Machine-learning estimates, not calculations

ML-predicted HSE06 predicts that the complex formed by a P dopant on a Ca site and a Cl dopant on a F site in cubic CaF<sub>2</sub> (remark: shallow levels aren't counted) has an ε(−3/−4) − E<sub>v</sub> of 9.34 eV. ML-predicted HSE06 predicts that the complex formed by a W dopant on a La site and a Mo dopant on an Al site in rhombohedral LaAlO<sub>3</sub> [R-3c, No. 167] has an association energy (positive if bound) for Mo<sub>Al</sub><sup>×</sup> + W<sub>La</sub>′′ -> (Mo<sub>Al</sub>–W<sub>La</sub>)′′ of 1.27 eV. ML-predicted HSE06 gives the complex formed by a Fe dopant on a Hf site and a Ca dopant on a Hf site in baddeleyite-type HfO<sub>2</sub> (remark: shallow levels aren't counted) an ε(0/−1) − E<sub>v</sub> of 0.99 eV. ML-estimated r2SCAN gives vanadium migration by the interstitial mechanism in SiC [F-43m] (3C, charge +2) a migration barrier of 2.78 eV. surrogate HSE06 gives the complex formed by a Fe dopant on an Al site and a Ca dopant on an Al site in wurtzite AlN an association energy (positive if bound) for E<sub>F</sub> = E<sub>v</sub> + E<sub>g</sub>/2 of 0.16 eV. ML-HSE06 predicts that the complex formed by an As dopant on a S site and an As dopant on a S site in tungstenite (WS<sub>2</sub>) [P6<sub>3</sub>/mmc, No. 194] has an association energy (positive if bound) for n-type limit, E<sub>F</sub> = E<sub>c</sub> of -0.38 eV. ML-HSE06 gives S on O's site next to interstitial Mn in theta-Al2O3 [C2/m] an association energy (positive if bound) for p-type limit, E<sub>F</sub> = E<sub>v</sub> of -2.22 eV. estimated HSE06 gives the complex formed by a Ti dopant on a Ga site and a Hf dopant on a Ga site in hexagonal GaN an association energy (positive if bound) for Hf<sub>Ga</sub><sup>•</sup> + Ti<sub>Ga</sub><sup>•</sup> -> (Hf<sub>Ga</sub>–Ti<sub>Ga</sub>)<sup>••</sup> of -0.35 eV. estimated HSE06 predicts that the complex formed by N at an interstitial site and a Zr dopant on a Sn site in rutile SnO<sub>2</sub> (remark: shallow levels aren't counted) has an ε(+1/0) − E<sub>v</sub> of 1.99 eV. ML-predicted HSE06 predicts that the complex formed by a Si dopant on a B site and a Re dopant on a B site in hexagonal BN has an association energy (positive if bound) for Re<sub>B</sub><sup>•</sup> + Si<sub>B</sub><sup>•</sup> -> (Re<sub>B</sub>–Si<sub>B</sub>)<sup>••</sup> of -0.49 eV. ML-estimated r2SCAN gives diffusion of the Cd<sub>Al</sub>-V<sub>Al</sub> complex in AlAs [F-43m, No. 216] (zinc-blende, charge state -4) a migration barrier of 1.94 eV. estimated HSE06 predicts that the complex formed by Cu at an interstitial site and Cr at an interstitial site in quartz (SiO<sub>2</sub>) [P3<sub>2</sub>21, No. 154] has an association energy (positive if bound) for E<sub>F</sub> = E<sub>v</sub> + E<sub>g</sub>/2 of -0.12 eV. surrogate HSE06 predicts that the complex formed by a P dopant on a Mg site and a Ga dopant on a Mg site in rock-salt MgO (remark: shallow levels aren't counted) has an ε(0/−1) − E<sub>v</sub> of 5.38 eV. ML-predicted HSE06 gives the complex formed by a substitutional O dopant and a substitutional Bi dopant in cubic diamond (C) an association energy (positive if bound) for E<sub>F</sub> = E<sub>v</sub> + E<sub>g</sub>/2 of 4.11 eV. ML-predicted HSE06 predicts that S on Si's site next to interstitial F in diamond cubic Si [Fd-3m] has an association energy (positive if bound) for S<sub>Si</sub><sup>×</sup> + F<sub>i</sub><sup>•</sup> -> (S<sub>Si</sub>–F<sub>i</sub>)<sup>•</sup> of 1.86 eV. ML-HSE06 gives the complex formed by a substitutional Mg dopant and a substitutional Lu dopant in α-Ge an association energy (positive if bound) for Lu<sub>Ge</sub><sup>•</sup> + Mg<sub>Ge</sub>′′ + h⁺ -> (Lu<sub>Ge</sub>–Mg<sub>Ge</sub>)<sup>×</sup> of 1.39 eV. ML-estimated HSE06 predicts that the complex formed by a Zn dopant on a Zr site and a F dopant on an O site in ordered Hf<sub>0.5</sub>Zr<sub>0.5</sub>O<sub>2</sub> [Pc, No. 7] (an ordered alloy) (remark: shallow levels aren't counted) has an ε(−1/−3) − E<sub>v</sub> of 5.25 eV. ML-predicted HSE06 predicts that the complex formed by a Na dopant on a Zn site and an Ag dopant on a Zn site in zinc-blende ZnS [F-43m, No. 216] (remark: shallow levels aren't counted) has an E<sub>c</sub> − ε(0/−1) of 3 eV. ML-predicted HSE06 gives the complex formed by a Se dopant on an O site and a C dopant on an In site in bixbyite In<sub>2</sub>O<sub>3</sub> an association energy (positive if bound) for neutral pair from neutral constituents of 1.54 eV. ML-predicted HSE06 gives Sr on Ga's site next to Te on As's site in zinc-blende GaAs [F-43m] an association energy (positive if bound) for neutral pair from neutral constituents of 1.69 eV. estimated HSE06 gives Nb interstitial migration in HfSiO<sub>4</sub> [I4<sub>1</sub>/amd, No. 141] (zircon-type, charge state +5) a migration barrier of 1.2 eV. ML-HSE06 gives the complex formed by an O dopant on a P site and a Cl dopant on a P site in zinc-blende InP an association energy (positive if bound) for Cl<sub>P</sub><sup>••</sup> + O<sub>P</sub><sup>•</sup> -> (Cl<sub>P</sub>–O<sub>P</sub>)<sup>•••</sup> of -0.33 eV. ML-HSE06 predicts that the complex formed by H at an interstitial site and H at an interstitial site in bixbyite Y<sub>2</sub>O<sub>3</sub> has an association energy (positive if bound) for E<sub>F</sub> = E<sub>v</sub> + E<sub>g</sub>/2 of -0.22 eV. surrogate HSE06 predicts that S on O's site next to interstitial Mn in rutile TiO2 [P42/mnm] has an association energy (positive if bound) for Fermi level at the host's own trapped hole's level of -3.46 eV. ML-predicted HSE06 predicts that the complex formed by a Se dopant on a N site and an In dopant on a Si site in beta-Si<sub>3</sub>N<sub>4</sub> has an association energy (positive if bound) for In<sub>Si</sub>′ + Se<sub>N</sub>′ -> (In<sub>Si</sub>–Se<sub>N</sub>)′′ of -0.28 eV. surrogate HSE06 predicts that Ge interstitial migration in ZnTe [F-43m, No. 216] (zinc-blende, charge state +4) has a migration barrier of 1.38 eV. ML-predicted HSE06 gives Mn on In's site next to O on As's site in CuAu-I ordered InGaAs2 [P-4m2] (an ordered alloy) an association energy (positive if bound) for Mn<sub>In</sub>′ + O<sub>As</sub><sup>•</sup> -> (Mn<sub>In</sub>–O<sub>As</sub>)<sup>×</sup> of 0.6 eV. ML-HSE06 predicts that the complex formed by an Y dopant on a Ge site and a Nb dopant on a Ge site in α-quartz GeO<sub>2</sub> [P3<sub>1</sub>21, No. 152] (remark: shallow levels aren't counted) has an ε(+2/+1) − E<sub>v</sub> of 0.7 eV. estimated r2SCAN gives F migration by the vacancy mechanism in NiSi [Pnma] (orthorhombic, on Ni's site, paired with a vacancy of Ni) a migration barrier of 1.94 eV. ML-predicted HSE06 predicts that K interstitial migration in Cu<sub>2</sub>O [Pn-3m, No. 224] (cuprite, charge state +1) has a migration barrier of 0.5 eV. ML-HSE06 predicts that Ga on Ge's site next to N on Ge's site in zinc-blende SiGe [F-43m] (an ordered alloy) has an association energy (positive if bound) for p-type limit, E<sub>F</sub> = E<sub>v</sub> of 0.5 eV. surrogate HSE06 predicts that the complex formed by a Si monovacancy and a Se dopant on an O site in sinoite (Si<sub>2</sub>N<sub>2</sub>O) has an association energy (positive if bound) for Se<sub>O</sub><sup>×</sup> + V<sub>Si</sub>′′′′ -> (Se<sub>O</sub>–V<sub>Si</sub>)′′′′ of 1.76 eV.